Sr₂HfTi₄In₈ (space group P1̄) by ML-r2SCAN → 33 component of the elastic stiffness tensor in Voigt notation 116 GPa
Y₃PtAl₃Si₂ (space group P6̄2m) by ML-r2SCAN → 33 component of the elastic stiffness tensor in Voigt notation 202 GPa
Y₂IrCuSb (space group C2/m) by ML-r2SCAN → 33 component of the elastic stiffness tensor in Voigt notation 151 GPa
Y5Mg4Te (space group P4/mmm) by ML-r2SCAN → 33 component of the elastic stiffness tensor in Voigt notation 65 GPa
BaSiSb₂ (space group P4/nmm) by ML-r2SCAN+rVV10 → 33 component of the elastic stiffness tensor in Voigt notation 66 GPa
V₂CoNi (space group I4/mmm) by ML-r2SCAN → 33 component of the elastic stiffness tensor in Voigt notation 323 GPa
GdAl₂Ge (space group P6₃/mmc) by ML-r2SCAN → 33 component of the elastic stiffness tensor in Voigt notation 143 GPa
Zr₂CoPdV₂In₂ (space group P4̄m2) by ML-r2SCAN → 33 component of the elastic stiffness tensor in Voigt notation 171 GPa
Ta₃Cu₅SiW (space group P4/mmm) by ML-r2SCAN → 33 component of the elastic stiffness tensor in Voigt notation 280 GPa
NdMg₂Se₂ (space group P4/nmm) by ML-r2SCAN → 33 component of the elastic stiffness tensor in Voigt notation 105 GPa
ordered Hf₀.₅Ti₂.₅SbPIr (space group Pnma) by ML-r2SCAN → 33 component of the elastic stiffness tensor in Voigt notation 256 GPa
BaHI (space group P4/nmm) by ML-r2SCAN → 33 component of the elastic stiffness tensor in Voigt notation 37 GPa
P₁₄H₁₄Ag₂Br₂N₄ (space group P1̄) by ML-r2SCAN+rVV10 → 33 component of the elastic stiffness tensor in Voigt notation 26 GPa
CaY3Pd2 (space group P-31m) by ML-r2SCAN → 33 component of the elastic stiffness tensor in Voigt notation 61 GPa
BiTiRuO6 (space group P312) by ML-r2SCAN → 33 component of the elastic stiffness tensor in Voigt notation 170 GPa
Y₂MnAu₉ (space group P4/mmm) by ML-r2SCAN → 33 component of the elastic stiffness tensor in Voigt notation 151 GPa